# Output of a DFT surrogate for known or invented materials (not simulated directly)

compound & symmetry & method & ΔE to next CB [eV] \\
\hline
MgMoF₈ & Cmcm & ML-r2SCAN+rVV10 & 0.03 \\
Ti2Pd2InSb & I-42d & ML-r²SCAN & 0.00 \\